Approximate values from a learned model for possibly hypothetical materials (not simulated directly).

Compound	Method	Remark	Result
KTaO3/LaAl0.5In0.5O3 on CaTiO3(001)	an ML model of a dielectric-dependent hybrid + spin-orbit coupling	this method failed a lab check	VBO (KTaO$_3$ relative to LaAl$_{0.5}$In$_{0.5}$O$_3$) -0.15 eV
interface of silver niobate with Y$_{0.5}$Bi$_{0.5}$Al$_{0.25}$Sc$_{0.75}$O$_3$, strained to LSAT (001)	an ML model of a dielectric-dependent hybrid + spin-orbit coupling	this method failed a lab check	VBO (AgNbO$_3$ relative to Y$_{0.5}$Bi$_{0.5}$Al$_{0.25}$Sc$_{0.75}$O$_3$) -0.11 eV
interface of β-AlGaO$_3$ with β-Al$_{0.25}$In$_{0.25}$Ga$_{1.5}$O$_3$, strained to β-Ga$_2$O$_3$ (001)	an ML model of a dielectric-dependent hybrid + spin-orbit coupling	this method failed a lab check	VBO (β-AlGaO$_3$ relative to β-Al$_{0.25}$In$_{0.25}$Ga$_{1.5}$O$_3$) -0.12 eV
interface of Ba$_{0.5}$Pb$_{0.5}$Hf$_{0.5}$Ti$_{0.5}$O$_3$ with potassium tantalate, strained to AgNbO$_3$ (001)	an ML model of a dielectric-dependent hybrid + spin-orbit coupling	this method failed a lab check	VBO (Ba$_{0.5}$Pb$_{0.5}$Hf$_{0.5}$Ti$_{0.5}$O$_3$ relative to KTaO$_3$) 0.94 eV
interface of Bi$_{0.5}$La$_{0.5}$GaO$_3$ with potassium tantalate, strained to KTaO$_3$ (001)	an ML model of a dielectric-dependent hybrid + spin-orbit coupling	this method failed a lab check	VBO (La$_{0.5}$Bi$_{0.5}$GaO$_3$ relative to KTaO$_3$) 0.74 eV
β-Al0.75In0.5Ga0.75O3/β-Al1.5Ga0.5O3 on β-Ga2O3(010)	an ML model of a dielectric-dependent hybrid + spin-orbit coupling	this method failed a lab check	VBO (β-Al$_{0.75}$In$_{0.5}$Ga$_{0.75}$O$_3$ relative to β-Al$_{1.5}$Ga$_{0.5}$O$_3$) 0.18 eV
interface of calcium stannate with Ca$_{0.5}$Sr$_{0.5}$TiO$_3$, strained to SrTiO$_3$ (001)	an ML model of a dielectric-dependent hybrid + spin-orbit coupling	this method failed a lab check	VBO (CaSnO$_3$ relative to Sr$_{0.5}$Ca$_{0.5}$TiO$_3$) -1.01 eV
interface of β-Al$_{1.25}$In$_{0.25}$Ga$_{0.5}$O$_3$ with β-Al$_{1.25}$In$_{0.5}$Ga$_{0.25}$O$_3$, strained to β-Al$_{0.5}$In$_{0.25}$Ga$_{1.25}$O$_3$ (−201)	an ML model of a dielectric-dependent hybrid + spin-orbit coupling	this method failed a lab check	VBO (β-Al$_{1.25}$In$_{0.25}$Ga$_{0.5}$O$_3$ relative to β-Al$_{1.25}$In$_{0.5}$Ga$_{0.25}$O$_3$) -0.22 eV
interface of β-Ga$_{0.5}$Al$_{1.5}$O$_3$ with β-Ga$_{1.25}$Al$_{0.75}$O$_3$, strained to β-Al$_{0.75}$In$_{0.5}$Ga$_{0.75}$O$_3$ (010)	an ML model of a dielectric-dependent hybrid + spin-orbit coupling	this method failed a lab check	VBO (β-Al$_{1.5}$Ga$_{0.5}$O$_3$ relative to β-Al$_{0.75}$Ga$_{1.25}$O$_3$) -0.17 eV
interface of potassium niobate with Ca$_{0.5}$Sr$_{0.5}$ZrO$_3$, strained to Ba$_{0.5}$Pb$_{0.5}$TiO$_3$ (001)	an ML model of a dielectric-dependent hybrid + spin-orbit coupling	this method failed a lab check	VBO (KNbO$_3$ relative to Sr$_{0.5}$Ca$_{0.5}$ZrO$_3$) 0.46 eV
interface of calcium stannate with calcium hafnate, strained to KTa$_{0.25}$Nb$_{0.75}$O$_3$ (001)	an ML model of a dielectric-dependent hybrid + spin-orbit coupling	this method failed a lab check	VBO (CaSnO$_3$ relative to CaHfO$_3$) -0.40 eV
SrSn0.25Ti0.75O3/AgSbO3 on KNbO3(001)	an ML model of a dielectric-dependent hybrid + spin-orbit coupling	this method failed a lab check	VBO (SrSn$_{0.25}$Ti$_{0.75}$O$_3$ relative to AgSbO$_3$) -0.63 eV
interface of BaTi$_{0.5}$Hf$_{0.5}$O$_3$ with strontium stannate, strained to SrZr$_{0.5}$Hf$_{0.5}$O$_3$ (001)	an ML model of a dielectric-dependent hybrid + spin-orbit coupling	this method failed a lab check	VBO (BaHf$_{0.5}$Ti$_{0.5}$O$_3$ relative to SrSnO$_3$) 0.56 eV
interface of silver niobate with SrTi$_{0.75}$Zr$_{0.25}$O$_3$, strained to K$_{0.5}$Na$_{0.5}$TaO$_3$ (001)	an ML model of a dielectric-dependent hybrid + spin-orbit coupling	this method failed a lab check	VBO (AgNbO$_3$ relative to SrZr$_{0.25}$Ti$_{0.75}$O$_3$) 0.81 eV
LaAl0.25Y0.75O3/LaIn0.5Lu0.5O3 on BaSnO3(001)	an ML model of a dielectric-dependent hybrid + spin-orbit coupling	this method failed a lab check	VBO (LaAl$_{0.25}$Y$_{0.75}$O$_3$ relative to LaIn$_{0.5}$Lu$_{0.5}$O$_3$) -0.16 eV
Sr0.5Pb0.5HfO3/La0.5Bi0.5ScO3 on SrTiO3(001)	an ML model of a dielectric-dependent hybrid + spin-orbit coupling	this method failed a lab check	VBO (Sr$_{0.5}$Pb$_{0.5}$HfO$_3$ relative to La$_{0.5}$Bi$_{0.5}$ScO$_3$) 0.01 eV
interface of β-AlGa$_{0.75}$In$_{0.25}$O$_3$ with β-Al$_{0.75}$In$_{0.5}$Ga$_{0.75}$O$_3$, strained to β-AlGaO$_3$ (−201)	an ML model of a dielectric-dependent hybrid + spin-orbit coupling	this method failed a lab check	VBO (β-AlIn$_{0.25}$Ga$_{0.75}$O$_3$ relative to β-Al$_{0.75}$In$_{0.5}$Ga$_{0.75}$O$_3$) -0.38 eV
interface of Ag$_{0.5}$K$_{0.5}$NbO$_3$ with Pb$_{0.5}$Sr$_{0.5}$TiO$_3$, strained to PrScO$_3$ (001)	an ML model of a dielectric-dependent hybrid + spin-orbit coupling	this method failed a lab check	VBO (K$_{0.5}$Ag$_{0.5}$NbO$_3$ relative to Sr$_{0.5}$Pb$_{0.5}$TiO$_3$) -0.55 eV
interface of LaLu$_{0.25}$Al$_{0.75}$O$_3$ with lanthanum scandate, strained to SrTiO$_3$ (001)	an ML model of a dielectric-dependent hybrid + spin-orbit coupling	this method failed a lab check	VBO (LaAl$_{0.75}$Lu$_{0.25}$O$_3$ relative to LaScO$_3$) 0.14 eV
interface of Ag$_{0.5}$K$_{0.5}$NbO$_3$ with potassium niobate, strained to SrZrO$_3$ (001)	an ML model of a dielectric-dependent hybrid + spin-orbit coupling	this method failed a lab check	VBO (K$_{0.5}$Ag$_{0.5}$NbO$_3$ relative to KNbO$_3$) 0.15 eV
interface of β-Ga$_{1.75}$In$_{0.25}$O$_3$ with β-In$_{0.5}$Al$_{1.5}$O$_3$, strained to β-AlGaO$_3$ (001)	an ML model of a dielectric-dependent hybrid + spin-orbit coupling	this method failed a lab check	VBO (β-In$_{0.25}$Ga$_{1.75}$O$_3$ relative to β-Al$_{1.5}$In$_{0.5}$O$_3$) 0.25 eV
KTaO3/PbHfO3 on SrZrO3(001)	an ML model of a dielectric-dependent hybrid + spin-orbit coupling	this method failed a lab check	VBO (KTaO$_3$ relative to PbHfO$_3$) -0.67 eV
interface of β-Ga$_{1.5}$Al$_{0.5}$O$_3$ with β-Al$_{1.25}$In$_{0.25}$Ga$_{0.5}$O$_3$, strained to β-Al$_{0.75}$Ga$_{1.25}$O$_3$ (−201)	an ML model of a dielectric-dependent hybrid + spin-orbit coupling	this method failed a lab check	VBO (β-Al$_{0.5}$Ga$_{1.5}$O$_3$ relative to β-Al$_{1.25}$In$_{0.25}$Ga$_{0.5}$O$_3$) 0.03 eV
BiYO3/Sr0.5Pb0.5HfO3 on BaSn0.25Ti0.75O3(001)	an ML model of a dielectric-dependent hybrid + spin-orbit coupling	this method failed a lab check	VBO (BiYO$_3$ relative to Sr$_{0.5}$Pb$_{0.5}$HfO$_3$) 0.31 eV
interface of Pb$_{0.5}$Ca$_{0.5}$TiO$_3$ with potassium niobate, strained to K$_{0.5}$Na$_{0.5}$NbO$_3$ (001)	an ML model of a dielectric-dependent hybrid + spin-orbit coupling	this method failed a lab check	VBO (Ca$_{0.5}$Pb$_{0.5}$TiO$_3$ relative to KNbO$_3$) 1.22 eV
interface of β-In$_{0.5}$Al$_{1.5}$O$_3$ with β-Ga$_{1.5}$Al$_{0.5}$O$_3$, strained to β-Ga$_2$O$_3$ (001)	an ML model of a dielectric-dependent hybrid + spin-orbit coupling	this method failed a lab check	VBO (β-Al$_{1.5}$In$_{0.5}$O$_3$ relative to β-Al$_{0.5}$Ga$_{1.5}$O$_3$) -0.29 eV
interface of BaGe$_{0.5}$Ti$_{0.5}$O$_3$ with lanthanum scandate, strained to Sr$_{0.5}$Pb$_{0.5}$HfO$_3$ (001)	an ML model of a dielectric-dependent hybrid + spin-orbit coupling	this method failed a lab check	VBO (BaTi$_{0.5}$Ge$_{0.5}$O$_3$ relative to LaScO$_3$) 0.23 eV
interface of PbGe$_{0.5}$Hf$_{0.5}$O$_3$ with potassium niobate, strained to SrZrO$_3$ (001)	an ML model of a dielectric-dependent hybrid + spin-orbit coupling	this method failed a lab check	VBO (PbHf$_{0.5}$Ge$_{0.5}$O$_3$ relative to KNbO$_3$) 0.43 eV
interface of calcium hafnate with calcium stannate, strained to KTaO$_3$ (001)	an ML model of a dielectric-dependent hybrid + spin-orbit coupling	this method failed a lab check	VBO (CaHfO$_3$ relative to CaSnO$_3$) 0.37 eV
interface of β-Al$_{1.25}$In$_{0.25}$Ga$_{0.5}$O$_3$ with β-Al$_{0.75}$In$_{0.5}$Ga$_{0.75}$O$_3$, strained to β-Al$_{0.25}$Ga$_{1.75}$O$_3$ (010)	an ML model of a dielectric-dependent hybrid + spin-orbit coupling	this method failed a lab check	VBO (β-Al$_{1.25}$In$_{0.25}$Ga$_{0.5}$O$_3$ relative to β-Al$_{0.75}$In$_{0.5}$Ga$_{0.75}$O$_3$) -0.20 eV
β-Al1.5Ga0.5O3/β-Al0.5In0.5GaO3 on β-Al0.75Ga1.25O3(010)	an ML model of a dielectric-dependent hybrid + spin-orbit coupling	this method failed a lab check	VBO (β-Al$_{1.5}$Ga$_{0.5}$O$_3$ relative to β-Al$_{0.5}$In$_{0.5}$GaO$_3$) -0.42 eV
Sr0.5Pb0.5HfO3/PbHf0.5Ge0.5O3 on GdScO3(001)	an ML model of a dielectric-dependent hybrid + spin-orbit coupling	this method failed a lab check	VBO (Sr$_{0.5}$Pb$_{0.5}$HfO$_3$ relative to PbHf$_{0.5}$Ge$_{0.5}$O$_3$) 0.19 eV